Estimates, from a fitted model

Columns: ML-estimated Debye temperature [K]; ML-estimated average volume per atom [Å³ per atom]; ML-estimated formation enthalpy [eV per atom]; ML-estimated volume modulus [GPa]
Ru0.64Si2.36Ta5 345, 15.9, -0.53, 228
Fe$_{0.3}$V$_{0.7}$ 525, 12.7, -0.12, 203
In$_{3}$Te 147, 28, -0.22, 37.0
Sr2NdTaS6 273, 24, -1.97, 67
Y0.95Hf0.05 235, 33, -0.07, 42.7
Ba10(PO4)6(OH)2 333, 15.5, -3.10, 69
B$_{4}$RhSi$_{2}$Y 631, 11.6, -0.57, 182
Zr$_{2}$Cu$_{0.8}$Pd$_{0.2}$ 282, 19.5, -0.19, 111
PtRhTi$_{4}$ 366, 15.6, -0.69, 181
Al$_{8}$Cu$_{4}$Mg 471, 15.1, -0.18, 103
As$_{2}$CoFeNiSb 349, 14.9, -0.26, 136
In$_{0.7}$Sb$_{1.3}$Se$_{0.15}$ 176, 30, -0.16, 36.7
Ni$_{2}$O$_{2}$ZnZr 415, 11.8, -1.66, 165
Au$_{8}$B$_{6}$Yb$_{3}$ 226, 14.7, -0.35, 145
Ba0.78Eu0.22P3Pt 276, 21, -0.93, 86
Co$_{6}$Eu$_{2}$O$_{20}$Sr$_{9}$ 371, 13.7, -2.51, 120
Co$_{3}$Ge$_{2}$Te$_{6}$ 196, 23, -0.19, 43.4
HfNi$_{0.25}$Er$_{0.75}$Al 275, 21, -0.45, 93
TiNiPt2 365, 13.8, -0.75, 240
KTiC3N3O 278, 16.5, -0.68, 24.1
Co$_{1.8}$Fe$_{0.2}$CrGa (F$\bar{4}$3m) 398, 12.1, -0.17, 191
Nd3Ti2Fe3P3O7 396, 14.2, -2.46, 120
Ca$_{2}$Cu$_{2}$NiO$_{2}$Se$_{2}$ 254, 15.4, -1.53, 69
Cu$_{0.55}$Si$_{0.0005}$In$_{0.0495}$Sn$_{0.4}$ 269, 17.5, -0.06, 85
Cu$_{4}$GaGdNd 245, 18.0, -0.36, 81
V0.95Ta0.05 360, 14.0, -0.06, 171
PScSe 380, 18.7, -1.41, 87
As$_{12}$Fe$_{4}$Tb 415, 16.7, -0.37, 125
Na5Ni2S5 289, 20, -0.98, 31.4
PbS$_{4}$Sb$_{2}$ 190, 25, -0.35, 29.1
EuPd$_{2}$Si$_{0.87}$Ge$_{1.13}$ (I4/mmm) 239, 18.4, -0.81, 100
PdBi4 120, 28, -0.14, 51